ML-HSE06+SOC gives the interface of AlGaP (37.5% Al) with GaP grown on GaAs(110) (remark: this method failed a lab check) a valence band offset Ev(first layer) − Ev(second layer) of -0.22 eV. ML-HSE06+SOC predicts that the interface of InP with AlGaSb (81.25% Al) grown on InP(001) (remark: this method failed a lab check) has a valence band offset Ev(first layer) − Ev(second layer) of -0.98 eV. ML-HSE06+SOC gives the interface of In0.3125Al0.3125Ga0.375As0.3125Sb0.6875 with In0.6875Ga0.3125As0.5P0.5 grown on InP(001) (remark: this method failed a lab check) a valence band offset Ev(first layer) − Ev(second layer) of 0.76 eV. ML-HSE06+SOC predicts that the interface of ZnCdSe (68.75% Zn) with Zn0.5625Cd0.1875Mg0.25Se grown on GaSb(001) (remark: this method failed a lab check) has a valence band offset Ev(first layer) − Ev(second layer) of 0.19 eV. ML-HSE06+SOC gives the interface of In0.25Al0.125Ga0.625As with CdS grown on In0.25Al0.75As(001) (remark: this method failed a lab check) a valence band offset Ev(first layer) − Ev(second layer) of 1.34 eV. ML-HSE06+SOC predicts that the interface of AlGaAs (56.25% Al) with AlGaAs (93.75% Al) grown on In0.3Ga0.7As(001) (remark: this method failed a lab check) has a valence band offset Ev(first layer) − Ev(second layer) of 0.22 eV. ML-HSE06+SOC predicts that the interface of ZnS with HgMgS (31.25% Hg) grown on Si0.75Ge0.25(001) (remark: this method failed a lab check) has a valence band offset Ev(first layer) − Ev(second layer) of 0.21 eV. ML-HSE06+SOC predicts that In0.1875Al0.125Ga0.6875N/Mg0.3125Zn0.6875O on AlN(0001) (remark: this method failed a lab check) has a valence band offset Ev(first layer) − Ev(second layer) of 0.36 eV.